Estimates, from a fitted model

For each compound: ML-estimated formation enthalpy [eV/atom]; ML-estimated modulus of compression [GPa]; ML-estimated melting point [kelvin]
Ag₂₄FeGe₃S₂₁Sc -0.31 55 1058
Cd₃H₂C₁₂ 0.40 36.5 907
FH₂ -1.0 5.3 117
BiCl₆Fe -1.0 16.5 585
BrMoSe -0.78 49.1 1297
FInSb₂Se₄ -0.67 31.5 882
Ag₇NbRu₃S₁₂ -0.38 41.4 1128
Cu₂Sr -0.06 48.9 958
Cd₂Cl₆Mn -1.4 25.9 793
AgMg₂ (P4/nmm, tetragonal) -0.14 51 865
Ce₂Ni₁₇ -0.21 162 1546
AsBi -0.04 44.3 716
Hf₂Pt -0.9 166 2323
Hf5Si3 -0.8 146 2824
Be₅Zn -0.05 107 1458
HfLi₈O₆ -2.5 90 1602